compound & space group & method & remark & result \\
\hline
largely disordered TaY on amorphous HfSiO4 with 7 O/nm² between them & - & ML-r2SCAN & a learned potential made the glass & unrelaxed work of separation 2.61 J/m² \\
AlCuCs₄Te₄ & I222 & ML-r2SCAN & - & mean electron mass 0.53 m_e \\